Surrogate-model predictions for materials that may not exist (not first-principles results).

Within ML-r2SCAN, W₂Pd₈Mg (space group Immm) is found to have a mean interband ε2 from 800 to 2500 nm of 41.0.
NdHF₁₀B₂ (space group P2₁/m) was studied in ML-HSE06, where its refractive index equals 1.388.
AlSrLi₃O₄ (space group P-1) was studied in ML-r2SCAN+rVV10, where its formation energy with spin-orbit coupling equals -2.71 eV/atom.
Y₂CaTe₄ (space group Cmcm) was studied in ML-r2SCAN+rVV10, where its minimum lattice thermal conductivity equals 0.411 W/(m K).
Ga₂Ti₆C (space group Fm-3m) was studied in ML-r2SCAN, where its reflectance (633 nm) equals 50.2 %.
Within ML-r2SCAN, AgMg2WTe6 (space group P1) is found to have a vibrational free energy (50 K) of 21.1 meV/atom.
Yb₂NaKP₄O₁₄ (space group P2₁/c) was studied in ML-r2SCAN shifted to the HSE06 gap, where its birefringence at long wavelengths equals 0.0179.
Os₁₀Ag₃Zr₂Sc₅ (space group R3m) was studied in ML-r2SCAN, where its net magnetic moment equals 0.000 μB/atom.